Machine-learning estimates.

Task: estimate the ML-DD-r2SCANH with spin-orbit coupling result for Li6Mg4Nb2Pt3O18 (space group C2/m).
Answer: estimated band gap 4.43 eV

Q: What does ML-HSE06 give for Fe5Al2Si6 (space group I-4)?
A: The estimated band gap is 0.00 eV.

Q: What does ML-HSE06 give for CsHTe (space group Amm2)?
A: The estimated band gap is 1.08 eV.

Task: estimate the ML-HSE06 result for BiCa2MoO8 (space group Cmmm).
Answer: estimated band gap 1.57 eV